Output of a DFT surrogate for known or invented materials:

Calculations on Ca2CuAu (space group Amm2) with ML-DFT (r2SCAN) yield a plasma frequency of 4.85 eV.

With ML-DFT (r2SCAN), we obtain for CaOAuSb (space group F-43m) a plasma frequency of 4.43 eV.

With ML-r2SCAN+rVV10, we obtain for Sr4Se3 (space group R-3m) a plasma frequency of 1.04 eV.

Calculations on Hf3Zr8Ni9PSe15 (space group P21/m) with ML-DFT (r2SCAN) yield a plasma frequency of 1.47 eV.

With ML-DFT (r2SCAN), we obtain for Y2NiSe4Ge3 (space group P-4m2) a plasma frequency of 3.04 eV.

With ML-DFT (r2SCAN), we obtain for antiperovskite FeCo3N a plasma frequency of 3.58 eV.

With ML-DFT (r2SCAN), we obtain for Cu11Al3 (space group Amm2) a plasma frequency of 7.24 eV.

With ML-DFT (r2SCAN), we obtain for Sc6RhAg (space group C2/m) a plasma frequency of 1.97 eV.

With ML-DFT (r2SCAN), we obtain for FeNi3Pd4 (space group C2/m) a plasma frequency of 5.63 eV.

With ML-DFT (r2SCAN), we obtain for MgIr4Ga3 (space group P1) a plasma frequency of 4.55 eV.

With ML-DFT (r2SCAN), we obtain for Ni3Pd12Cu (space group P4/mmm) a plasma frequency of 5.29 eV.

Calculations on Ca4Mg15Sn5Ir8 (space group Immm) with ML-DFT (r2SCAN) yield a plasma frequency of 2.76 eV.